Within ML-r2SCAN, amorphous Co39La15Ga25Ta21 (remark: a learned potential made the glass; the modulus is about 15% above a fully relaxed glass's) is found to have a modulus of elasticity of 87 GPa.
Within ML-r2SCAN+rVV10, amorphous SnO₂-Al₂O₃-In₂O₃ (21 mol% Al₂O₃ and 6.4 mol% In₂O₃, balance SnO₂) (remark: a learned potential made the glass) is found to have a modulus of elasticity of 140 GPa.
Within ML-r2SCAN, amorphous Mo$_{72}$Ta$_{17}$Si$_{11}$ alloy (at.%) (remark: a learned potential made the glass; the modulus is about 15% above a fully relaxed glass's) is found to have a modulus of elasticity of 179 GPa.
amorphous Zr72Al19Hf4Si5 oxide was studied in ML-r2SCAN+rVV10 (remark: a learned potential made the glass), where its modulus of elasticity equals 139 GPa.
amorphous As31Si32Te37 was studied in ML-r2SCAN+rVV10 (remark: a learned potential made the glass), where its modulus of elasticity equals 26.0 GPa.
Within ML-r2SCAN+rVV10, a-Ge$_{55}$Si$_{14}$Te$_{7}$S$_{24}$ (at.%) (remark: a learned potential made the glass) is found to have a modulus of elasticity of 57 GPa.
Within ML-r2SCAN+rVV10, amorphous Si69Ca24Al7 oxynitride with 32% N (remark: a learned potential made the glass) is found to have a modulus of elasticity of 108 GPa.
Within ML-r2SCAN, amorphous Co$_{67}$Nb$_{15}$P$_{18}$ alloy (at.%) (remark: a learned potential made the glass; the modulus is about 15% above a fully relaxed glass's) is found to have a modulus of elasticity of 172 GPa.
Within ML-r2SCAN+rVV10, a-(SiO$_{2}$)$_{0.793}$(P$_{2}$O$_{5}$)$_{0.08}$(Na$_{2}$O)$_{0.069}$(BaO)$_{0.057}$ (remark: a learned potential made the glass) is found to have a modulus of elasticity of 52.7 GPa.
a-(Y$_{2}$O$_{3}$)$_{0.349}$(Al$_{2}$O$_{3}$)$_{0.202}$(TiO$_{2}$)$_{0.248}$(SiO$_{2}$)$_{0.202}$ was studied in ML-r2SCAN+rVV10 (remark: a learned potential made the glass), where its modulus of elasticity equals 114 GPa.
a-Co$_{60}$Si$_{40}$ (at.%, 2.486 g/cm3) was studied in ML-r2SCAN+rVV10 (remark: a learned potential made the glass), where its modulus of elasticity equals 219 GPa.
Within ML-r2SCAN+rVV10, amorphous Hf86W14 oxide (remark: a learned potential made the glass) is found to have a modulus of elasticity of 121 GPa.
Within ML-r2SCAN, amorphous Fe$_{73}$Al$_{20}$Mg$_{7}$ alloy (at.%) (remark: a learned potential made the glass; the modulus is about 15% above a fully relaxed glass's) is found to have a modulus of elasticity of 127 GPa.
Within ML-r2SCAN+rVV10, a-Si$_{0.88}$Sr$_{0.12}$O$_{0.863}$N$_{0.678}$ (remark: a learned potential made the glass) is found to have a modulus of elasticity of 124 GPa.
Within ML-r2SCAN+rVV10, amorphous Mg84Sn16 oxide (remark: a learned potential made the glass) is found to have a modulus of elasticity of 130 GPa.
amorphous W74Si26 oxide was studied in ML-r2SCAN+rVV10 (remark: a learned potential made the glass), where its modulus of elasticity equals 40.0 GPa.